formula & symmetry & method & electronic polarisability [Å³ per formula unit] \\
\hline
orthorhombic CaNi$_{2}$O$_{3}$ & Immm, No. 71 & ML-HSE06 hybrid DFT & 8.0 \\
orthorhombic Zn$_{3}$Mo$_{2}$O$_{7}$ & Cmc2$_{1}$, No. 36 & ML-HSE06 hybrid DFT & 19.6 \\
Ba2GdCu2GaO7 & Ima2 & ML-HSE06 hybrid DFT & 22.9 \\
trigonal Ba$_{3}$ZrSn$_{2}$O$_{9}$ & P$\bar{3}$m1, No. 164 & ML-r2SCAN meta-GGA & 26.8 \\
triclinic Li$_{2}$U$_{2}$NbVO$_{12}$ & P$\bar{1}$, No. 2 & ML-HSE06 hybrid DFT & 27.7 \\
tetragonal SrGa$_{2}$Te$_{4}$ & P4/nbm, No. 125 & ML-HSE06 hybrid DFT & 37.5 \\
tetragonal MnSnMoO$_{6}$ & P4$_{2}$nm, No. 102 & ML-HSE06 hybrid DFT & 15.3 \\
RbAg(ClO3)2 & C2/m & ML-HSE06 hybrid DFT & 14.0 \\
monoclinic Mg$_{2}$Zn$_{2}$TeSe$_{3}$ & C2, No. 5 & ML-HSE06 hybrid DFT & 28.6 \\
triclinic Y$_{2}$MoO$_{3}$(SeO$_{3}$)$_{3}$ & P$\bar{1}$, No. 2 & ML-r2SCAN meta-GGA & 28.4 \\
triclinic Ba$_{4}$ZrSb$_{4}$ & P$\bar{1}$, No. 2 & ML-HSE06 hybrid DFT & 64.6 \\
Ca2TbRuO6 & P21/c & ML-r2SCAN and HSE06 & 17.3 \\
hexagonal YCr$_{3}$S$_{6}$ & P6$_{3}$/mcm, No. 193 & ML-HSE06 hybrid DFT & 33.4 \\
YCuMo2O8 & I-42m & ML-HSE06 hybrid DFT & 21.5 \\
rhombohedral RaSrNF & R3m, No. 160 & ML-r2SCAN meta-GGA & 11.7 \\
rhombohedral Rh$_{3}$MoO$_{6}$ & R3, No. 146 & ML-PBEsol+U & 21.8 \\
monoclinic CaAs$_{2}$F$_{12}$ & C2, No. 5 & ML-r2SCAN and r2SCAN+rVV10 & 11.9 \\
orthorhombic Sr$_{7}$Zn$_{7}$H$_{9}$C$_{19}$N$_{31}$ & Pbca, No. 61 & ML-r2SCAN meta-GGA & 43.6 \\
hexagonal NaNbO$_{3}$ & P6$_{3}$/mmc, No. 194 & ML-r2SCAN meta-GGA & 8.4 \\
cubic Cs$_{2}$LiCeI$_{6}$ & Fm$\bar{3}$m, No. 225 & ML-HSE06 hybrid DFT & 46.1 \\
rhombohedral K$_{2}$SrCr$_{2}$O$_{8}$ & R$\bar{3}$m, No. 166 & ML-r2SCAN meta-GGA & 18.7 \\
orthorhombic Ni$_{2}$NbO$_{5}$ & Pbcn, No. 60 & ML-r2SCAN meta-GGA & 13.9 \\
trigonal LaTiSbO$_{6}$ & P$\bar{3}$1c, No. 163 & ML-r2SCAN meta-GGA & 15.0 \\
trigonal Na$_{2}$RhCuH$_{6}$ & P$\bar{3}$m1, No. 164 & ML-r2SCAN meta-GGA & 13.9 \\
monoclinic SrGdBr$_{5}$ & C2/c, No. 15 & ML-r2SCAN+rVV10 and HSE06 & 23.7 \\
monoclinic SrMoBr$_{5}$ & C2/c, No. 15 & ML-HSE06 hybrid DFT & 25.5 \\
Ba4Ta6Tl6TcO30 & P21/c & ML-HSE06 hybrid DFT & 61.2 \\
orthorhombic Y$_{3}$ReO$_{7}$ & C222$_{1}$, No. 20 & ML-HSE06 hybrid DFT & 17.8 \\
monoclinic Cs$_{3}$Tm$_{3}$HgS$_{14}$ & P2/m, No. 10 & ML-HSE06 hybrid DFT & 58.7 \\
Y4O4S3 & Amm2 & ML-r2SCAN meta-GGA & 26.3 \\
orthorhombic TaSbO$_{4}$ & Pbcn, No. 60 & ML-r2SCAN meta-GGA & 11.2 \\
monoclinic Mn$_{3}$O$_{2}$F$_{2}$ & P2$_{1}$/m, No. 11 & ML-r2SCAN and HSE06 & 8.4 \\